Q: What does ML-r²SCAN give for C₃O₃N₂ (Cm)?
A: The m_e* is 4.2 m_0.

Q: What does ML-r²SCAN with HSE06 band edges give for indium arsenide (100) covered by tantalum monoboride (remark: this method failed a lab check)?
A: The n-type Schottky barrier is -0.30 eV.

Q: What does ML-HSE06 give for B₂PBr₄NO₂F₄ (Pmm2)?
A: The estimated band gap E_g is 3.07 eV.

Task: estimate the ML-HSE06 + SOC result for the interface of gallium antimonide with In₀.₈₇₅Ga₀.₁₂₅As₀.₈₇₅Sb₀.₁₂₅ on a (001) GaSb substrate (remark: this method failed a lab check).
Answer: CBO (In₀.₈₇₅Ga₀.₁₂₅As₀.₈₇₅Sb₀.₁₂₅ − GaSb) -0.87 eV